Surrogate-model predictions for materials that may not exist

compound & symmetry & system & method & lattice thermal conductivity along [001] [W/(m·K)] \\
\hline
As4TeO13 & Imma & T = 300 K & ML-r2SCAN & 8.4 \\
Tl6Te7 & P21/m & T = 300 K & ML-r2SCAN+rVV10 & 0.310 \\
Mg3Ni3SnO8 & R-3m & T = 300 K & ML-r2SCAN+U & 11.9 \\
LuBON & P-1 & at 300 K & ML-r2SCAN & 8.4 \\
Y2CuO4 & P21/c & T = 300 K & ML-r2SCAN & 3.32 \\
K2ScAs3S7 & Pnma & T = 300 K & ML-r2SCAN+rVV10 & 0.60 \\
Cu6Fe2PrS8 & P-4m2 & at 300 K & ML-r2SCAN & 1.85 \\
BaSrSn & Pnma & T = 300 K & ML-r2SCAN & 0.98 \\